Output of a DFT surrogate for known or invented materials

Formula & Symmetry & Functional & Interband ε2 (3 eV) \\
\hline
Zr₃B & Immm, orthorhombic & ML-DFT-r2SCAN & 14.7 \\
Hf₃Mg₇Ni₆P₈ & R-3m, rhombohedral & ML-DFT-r2SCAN & 11.9 \\
LaAg₂Si₂ & I4/mmm, tetragonal & ML-DFT-r2SCAN & 13.6 \\
La₃Mg₄Si₂ & C2/m, monoclinic & ML-DFT-r2SCAN & 11.5 \\
Cr₃Al & P6₃/mmc, hexagonal & ML-DFT-r2SCAN & 18.8 \\
Ca₂Os₆Ga & P-3m1, trigonal & ML-DFT-r2SCAN & 17.9 \\
Sc₂Co₃Ni₃PtRh₃ & P-4m2, tetragonal & ML-DFT-r2SCAN & 16.2 \\
SbSn₂TeS₃ & P-3m1, trigonal & ML-r2SCAN+rVV10 & 20.6 \\
Ca3Al2Ni4 & C2/m & ML-DFT-r2SCAN & 8.3 \\
BaY₃Zn₂ & P4mm, tetragonal & ML-DFT-r2SCAN & 8.7 \\
BaAgGe3 & I-4m2 & ML-DFT-r2SCAN & 16.0 \\
LaMn₂Ir₃ & P6/mmm, hexagonal & ML-DFT-r2SCAN & 15.0 \\
TaCoMoFe & F-43m, cubic & ML-DFT-r2SCAN & 26.6 \\
Zn2Mg2Li3 & C2/m & ML-DFT-r2SCAN & 5.51 \\
Y₄In₃Cu₆Pt₂ & P1, triclinic & ML-DFT-r2SCAN & 11.8 \\
Ta₈AuMo₂ & C2/m, monoclinic & ML-DFT-r2SCAN & 17.9 \\
La2RhNb & P21/m & ML-DFT-r2SCAN & 16.4 \\
Y₂ZrO & Cmmm, orthorhombic & ML-DFT-r2SCAN & 8.4 \\
Nb3Mo5 & Im-3m & ML-DFT-r2SCAN & 22.3 \\
ordered Sr₀.₇₅Ca₀.₂₅CdSi & Pnma, orthorhombic & ML-DFT-r2SCAN & 17.5 \\
CaPdCuGa & R3m, rhombohedral & ML-DFT-r2SCAN & 4.86 \\
Zr₃Co₂Ge₃ & Pnma, orthorhombic & ML-DFT-r2SCAN & 14.4 \\
Zn2Pt4CuSb3 & P-4m2 & ML-DFT-r2SCAN & 11.6 \\
Pd₃Cu₄Pt₂ & C2/m, monoclinic & ML-DFT-r2SCAN & 10.8 \\